formula & method & remark & separation work [J m-2] \\
\hline
LiH(100)/cubic GaN(110) junction & ML-r2SCAN+rVV10 & this method failed a lab check & 1.2 \\
Ti(10$\bar{1}$1)/Cu$_2$O(110) junction & ML-r2SCAN+rVV10 & this method failed a lab check & 5.4 \\